Estimates for ideal, clean interfaces

1. Pbam Bi2Al4O9(100) on F-43m ZnSe(110): ML-predicted r²SCAN+rVV10 work of separation per unit area 0.87 J/m^2
2. Ga(001)/tetragonal GeO2(101) interface: ML-predicted r²SCAN+rVV10 (remark: this method failed a lab check: work of separation) work of separation per unit area 1.27 J/m^2
3. Co2MnSi(110)/Be(0001) interface: ML-predicted r²SCAN+rVV10 work of separation per unit area 3.82 J/m^2
4. HoS(100)/La2Sn2O7(100) interface: ML-predicted r²SCAN+rVV10 (remark: this method failed a lab check: work of separation) work of separation per unit area 1.91 J/m^2
5. interface between Ce(001) and SiC(10−10) (4H type): ML-predicted r²SCAN+rVV10 (remark: this method failed its lab check) interface separation energy 3.54 J/m^2
6. tetragonal MoO2(100)/MgO(100) interface: ML-predicted r²SCAN+rVV10 (remark: this method failed a lab check: work of separation) work of separation per unit area 0.7 J/m^2
7. CeO2(110)/Ge(110) interface: ML-predicted r²SCAN+rVV10 work of separation per unit area 1.6 J/m^2
8. Pna21 ZnCl2(010) on I41/amd ZrSiO4(110): ML-predicted r²SCAN+rVV10 work of separation per unit area 0.72 J/m^2
9. Fm-3m HgPo(100) on R-3m NaLuS2(10-14): ML-predicted r²SCAN+rVV10 (remark: this method failed a lab check: work of separation) work of separation per unit area 0.51 J/m^2
10. TiB2(0001)/NbAs(001) interface: ML-predicted r²SCAN+rVV10 work of separation per unit area 5.1 J/m^2
11. P6/mmm ZrB2(10-11) on C2/m Pt3Si(10-1): ML-predicted r²SCAN+rVV10 work of separation per unit area 3.61 J/m^2
12. VTc(110)/CuAl(11-2) interface: ML-predicted r²SCAN+rVV10 work of separation per unit area 4.04 J/m^2